# Predictions of a model fitted to DFT for materials that may not exist (not simulated directly)

| Crystal | Symmetry | Case | Functional | VBM depth below vacuum [eV] |
|---|---|---|---|---|
| Mn9Ga8S20 | P3m1, No. 156 | (10-13)-oriented surface | ML-r²SCAN+rVV10 | 5.24 |
| Na2MnRh2S6 | C2/m, No. 12 | (010)-oriented surface | ML-r2SCAN | 4.84 |